crystal & symmetry & system & functional & remark & result \\
\hline
As₃K₂NaO₂₄P₆(2 0 1̄) slab & C2/m & from the bulk band edges & ML-HSE06 & - & ionization energy 9.0 eV \\
Co₂Se₃ & P3̄1c & - & ML-r²SCAN & - & ωp 1.4 eV \\
Pt₂Ti₂Zn & P4/m & - & ML-r²SCAN & - & ωp 3.1 eV \\
a-SiMgON (22.2 at.% Si, 18.2 at.% Mg, 53.7 at.% O and 6 at.% N) & - & - & ML-r²SCAN & a learned potential made the glass & formation energy -2.7 eV/atom \\
Al₁₄Nb₂O₂₆Sr & C2 & - & ML-r²SCAN & - & hole eff. mass 20 mₑ \\
LaAgP₂Se₆ in bilayer form & - & - & ML-r2SCAN+rVV10 & this method failed a lab check & ideal work of separation 0.26 J/m2 \\
BaAu6Sn2 & I4mm & - & ML-r²SCAN & - & bulk elastic modulus 79 GPa \\
a-Sb–Te–S (56 at.% Sb, 31 at.% Te and 13 at.% S) & - & - & ML-r²SCAN & a learned potential made the glass & static dielectric constant 42 \\
Y4CuS3 & Cmmm & - & ML-r²SCAN & - & bulk elastic modulus 84 GPa \\
O₅Se₂Si₂Tb₂ & I4/mmm & - & ML-r²SCAN & 4f levels left out & predicted band gap 2.8 eV \\
In₀.₆₈₇₅Al₀.₃₁₂₅As/In₀.₂₅Al₀.₇₅As₀.₅₆₂₅Sb₀.₄₃₇₅ interface on a (001) GaAs substrate & - & - & ML-HSE06+SOC & this method failed a lab check & conduction band step from the first layer to the second layer 0.3 eV \\
ordered Mg₂In₂.₅Ga₀.₅(0 0 1) slab & P1̄ & - & ML-RPBE & - & HCOO adsorption energy using the revised PBE functional of Hammer, Hansen and Nørskov -1.9 eV \\
CeSi₃Zn₄(1 0 2) slab & P4/mmm & - & an ML model of the study of adsorption in HSE06 (starting from r2SCAN's structures) & - & energy of adsorption of CO from the Heyd–Scuseria–Ernzerhof (HSE06) functional -0.7 eV \\
a-Ge–Sb–Te–Se (70 at.% Ge, 7 at.% Sb, 15 at.% Te and 8 at.% Se) & - & - & ML-r²SCAN & a learned potential made the glass & static dielectric constant 26 \\
Rh on diamond(110) & - & - & ML-r²SCAN & - & specific interfacial energy 3.8 J/m2 \\
Ti₃C₂Cl₂/ZrNCl monolayer junction & - & - & ML-r2SCAN+rVV10 & - & ideal work of separation (unrelaxed) 0.2 J/m2 \\
Dy₆InS₄ & C2/m & - & ML-r²SCAN & - & ΔHf -1.8 eV/atom \\
ErGe₂Mg₅Pt₃Y & I4/mmm & - & ML-r²SCAN & - & room-temperature resistivity 26 micro-ohm cm \\
Ga₂₀Hf₆Mg₉Ni₃ & Fm3̄m & - & ML-PBEsol & - & predicted band gap 0.0 eV \\
Ca₂I₂MgO₂ & C2/m & - & ML-HSE06 & - & predicted band gap 4.8 eV \\
AlI₄MgZr₂ & R3̄m & - & ML-r²SCAN & - & ΔHf -0.8 eV/atom \\
amorphous As92Sr8 oxide & - & - & an ML model of a learned potential & - & density ρ 3.7 g/cc \\
bcc Cr & - & Si at infinite dilution & ML-r²SCAN & - & enthalpy of dissolution of the solute from its elemental form -0.5 eV \\
rhombohedral RbHoO₂(0001)/monoclinic YNbO₄(010) interface & - & - & ML-r2SCAN+rVV10 with HSE06 band edges & 4f levels left out & valence band step from the substrate to the film 4.2 eV \\